ordered Cd0.5Zn0.5Te0.5Se0.5 [R3m] (at T = 300 K) was studied in ML-r2SCAN+rVV10, where its lattice thermal conductivity without isotope scattering equals 6.4 W/(m·K).
rhombohedral Ba3As2O8 (01-12) with a monoclinic Pt3Si (10-1) overlayer was studied in ML-r2SCAN+rVV10 (remark: this method failed a lab check), where its work of separation per unit area equals 1.03 J m⁻².
a ZrTeS(11-20) slab [R3m] was studied in ML-r2SCAN+rVV10, where its IP equals 5.35 eV.
the Mg (0001)–1L arsenene interface was studied in ML-r2SCAN+rVV10, where its unrelaxed interfacial cleavage energy equals 0.47 J m⁻².